Estimated by a model fitted to DFT

Crystal & Space group & System & Theory & Remark & Result \\
\hline
cubic Y2O3 & Ia-3 & B on Y's site next to Na on Y's site & surrogate HSE06 & shallow levels aren't counted & transition level ε(−/2−) measured from the VBM 1.59 eV \\
4H-SiC & P63mc & Cr on C's site next to Se on Si's site & surrogate HSE06 & shallow levels aren't counted & transition level ε(+/0) measured from the VBM 2.26 eV \\
monoclinic ZrO2 & P21/c & Sb on Zr's site next to Ta on Zr's site & ML-predicted HSE06 & shallow levels aren't counted & transition level ε(0/−) measured from the VBM 4.74 eV \\
hexagonal GaN & - & Li_{i}-V_{N} & ML-estimated HSE06 & shallow levels aren't counted & transition level ε(2+/+) measured from the VBM 2.38 eV \\
baddeleyite-type HfO2 & - & Sr_{Hf}-P_{O} & ML-HSE06 & shallow levels aren't counted & transition level ε(+/−) measured from the VBM 2.89 eV \\
rhombohedral LaAlO3 & R-3c & F on O's site next to Ni on La's site & ML-estimated HSE06 & shallow levels aren't counted & transition level ε(3+/2+) measured from the VBM 0.02 eV \\
beta-N4Si3 & - & Ga_{N}-Al_{Si} & ML-HSE06 & shallow levels aren't counted & transition level ε(−/2−) measured from the VBM 4.6 eV \\
zinc-blende Si0.5Ge0.5 & - & P_{Ge}-O_{Si}, an ordered alloy & surrogate HSE06 & shallow levels aren't counted & transition level ε(0/−) measured from the VBM 0.71 eV \\
c-Si & - & Cu_{i}-Pd_{Si} & estimated HSE06 & shallow levels aren't counted & transition level ε(0/−) measured from the VBM 0.85 eV \\
ordered Hf0.5Zr0.5O2 & Pc & Na_{i}-V_{O}, an ordered alloy & ML-estimated HSE06 & shallow levels aren't counted & transition level ε(0/−) measured from the VBM 4.83 eV \\
α-Al2O3 & R-3c & Mg_{Al}-Lu_{Al} & ML-estimated HSE06 & shallow levels aren't counted & transition level ε(+/0) measured from the VBM 0.39 eV \\
sinoite (N2OSi2) & - & F_{O}-Ca_{Si} & ML-HSE06 & shallow levels aren't counted & transition level ε(−/3−) measured from the VBM 5.61 eV \\